ML estimates:

Q: What does ML-r²SCAN give for BaCaLa6Sc4Mg4Si8H6 (P4mm)?
A: The bulk modulus B_0 is 61 GPa.

Q: What does ML-r²SCAN give for Ni6ZnGa5 (P6/mmm)?
A: The bulk modulus B_0 is 156 GPa.

Q: What does ML-r²SCAN give for hexagonal Nd₃NiAlS₇ (P6₃)?
A: The bulk modulus B_0 is 63 GPa.

Q: What does ML-r²SCAN give for tetragonal ordered SmSi₀.₇₅Ge₀.₂₅Rh (I4/mmm)?
A: The bulk modulus B_0 is 103 GPa.

Task: estimate the ML-r²SCAN result for monoclinic Cu₂FeIn (P2₁).
Answer: bulk modulus B_0 123 GPa

Task: estimate the ML-r²SCAN result for triclinic Cu₅O₄(PO₄)₂ (P-1).
Answer: bulk modulus B_0 77 GPa

Q: What does ML-r²SCAN give for rhombohedral ZnSn(SO₄)₂ (R-3)?
A: The bulk modulus B_0 is 71 GPa.

Task: estimate the ML-r²SCAN result for Lu3O4F (C2/m).
Answer: bulk modulus B_0 146 GPa

Q: What does ML-r²SCAN give for AgZnAl2F9 (C2221)?
A: The bulk modulus B_0 is 70 GPa.

Q: What does ML-r²SCAN give for Na2HgO2 (P43212)?
A: The bulk modulus B_0 is 44 GPa.

Q: What does ML-r2SCAN+rVV10 give for rhombohedral Ta₆GaPC₄ (R3m)?
A: The bulk modulus B_0 is 261 GPa.

Task: estimate the ML-r2SCAN+rVV10 result for NbRuS4 (Pnma).
Answer: bulk modulus B_0 51 GPa

Q: What does ML-r²SCAN give for Fe4SnGe3S8 (P63/mmc)?
A: The bulk modulus B_0 is 61 GPa.

Q: What does ML-r²SCAN give for tetragonal HfGa₃ (P4₂/mnm)?
A: The bulk modulus B_0 is 104 GPa.

Q: What does ML-r²SCAN give for cubic CaLaCuSn (F-43m)?
A: The bulk modulus B_0 is 51 GPa.

Task: estimate the ML-r²SCAN result for triclinic Hf₂Zr₁₀Si₃P₈N₁₂ (P1).
Answer: bulk modulus B_0 171 GPa

Q: What does ML-LDA give for hexagonal GaTi₄N₂S (P-6m2)?
A: The bulk modulus B_0 is 195 GPa.

Q: What does ML-r²SCAN give for tetragonal Sr₄Re₆O₁₉ (P4₁2₁2)?
A: The bulk modulus B_0 is 156 GPa.

Q: What does ML-r²SCAN give for cubic Ti₈BC₇ (Fm-3m)?
A: The bulk modulus B_0 is 251 GPa.

Q: What does ML-r2SCAN+rVV10 give for C21H17NO (P21)?
A: The bulk modulus B_0 is 12 GPa.

Q: What does ML-r2SCAN+rVV10 give for NaC3O5Ta4H (P-1)?
A: The bulk modulus B_0 is 116 GPa.

Q: What does ML-r²SCAN give for hexagonal ordered Ba₀.₅Sr₀.₅SbSi (P6₃/mmc)?
A: The bulk modulus B_0 is 41 GPa.

Task: estimate the ML-r²SCAN result for monoclinic TaZr₅C₅ (Cm).
Answer: bulk modulus B_0 211 GPa

Q: What does ML-r2SCAN+rVV10 give for tetragonal Ag₄Ge₃SbIr₄ (P4/nmm)?
A: The bulk modulus B_0 is 147 GPa.

Task: estimate the ML-r2SCAN+rVV10 result for trigonal Li₂Zn₁₁S₁₂ (P-3m1).
Answer: bulk modulus B_0 68 GPa

Task: estimate the ML-r²SCAN result for cubic Zr₃GaC₄ (Pm-3m).
Answer: bulk modulus B_0 214 GPa

Q: What does ML-r²SCAN give for Ba2Au3Ga4Ge (Cm)?
A: The bulk modulus B_0 is 64 GPa.

Task: estimate the ML-r²SCAN result for orthorhombic RhSb₃ (Pnma).
Answer: bulk modulus B_0 95 GPa

Q: What does ML-r2SCAN+D4 give for monoclinic Sn₂P₅Sb₂ (Cm)?
A: The bulk modulus B_0 is 37 GPa.

Task: estimate the ML-r²SCAN result for CoPd4Cu (P4/mmm).
Answer: bulk modulus B_0 182 GPa

Task: estimate the ML-r2SCAN+rVV10 result for orthorhombic C₄H₈F₄O₂Sn (Pbcn).
Answer: bulk modulus B_0 16 GPa

Q: What does ML-r²SCAN give for Nb6Ga2Ge4C3 (C2/c)?
A: The bulk modulus B_0 is 169 GPa.